Estimated by a model fitted to DFT

| crystal | system | functional | binding energy for C_Si(0) + Nb_Si(-1) → C_Si–Nb_Si(-1) [eV] |
|---|---|---|---|
| α-quartz SiO2 | C on Si's site next to Nb on Si's site | ML-estimated HSE06 | 1.49 |